Machine-learning estimates for known or invented materials (not first-principles results).

ML-r2SCAN+rVV10 run on tetragonal InGaP2 (100) [zincblende (110)] deposited on tetragonal BaZrN2 (001) (remark: this method failed a lab check) finished: W_sep = 0.65 J m-2
ML-r2SCAN+rVV10 run on Pnma SrCaGe(001) on Pnma Cr3C(010) (remark: this method failed a lab check) finished: W_sep = 2.62 J m-2
ML-r2SCAN+rVV10 run on I4/mcm Cr5B3(001) on Pnma Cs2S(100) (remark: this method failed a lab check) finished: W_sep = 0.73 J m-2
ML-r2SCAN+rVV10 run on cubic AlP (110) deposited on cubic Mg2Si (110) (remark: this method failed a lab check) finished: W_sep = 1.26 J m-2
ML-r2SCAN+rVV10 run on P213 RuGe(110) on P-3m1 Cs2PtC2(10-10) (remark: this method failed a lab check) finished: W_sep = 0.54 J m-2
ML-r2SCAN+rVV10 run on face-centered cubic Th (111) deposited on sillenite-type Bi12GeO20 (110) (remark: this method failed a lab check) finished: W_sep = 3.82 J m-2
ML-r2SCAN+rVV10 run on rhombohedral MgPdF6 (0001) deposited on skutterudite IrSb3 (110) (remark: this method failed a lab check) finished: W_sep = 2.32 J m-2
ML-r2SCAN+rVV10 run on C2/m TaAs2(100) on I41/amd HfSiO4(100), fit 4 (remark: this method failed a lab check) finished: W_sep = 0.92 J m-2
ML-r2SCAN+rVV10 run on C2/m Ga2O3(100) on R-3c CaCO3(10-14) (remark: this method failed a lab check) finished: W_sep = 0.78 J m-2
ML-r2SCAN+rVV10 run on trigonal Co2AlSi2 (01-11) deposited on cubic IrP3 (100) (remark: this method failed a lab check) finished: W_sep = 2.24 J m-2
ML-r2SCAN+rVV10 run on cubic FeCo (110) deposited on orthorhombic GaO2H (100) (remark: this method failed a lab check) finished: W_sep = 1.07 J m-2
ML-r2SCAN+rVV10 run on rhombohedral Ni3S2 (10-11) deposited on cubic SrPd2 (100) (remark: this method failed a lab check) finished: W_sep = 1.99 J m-2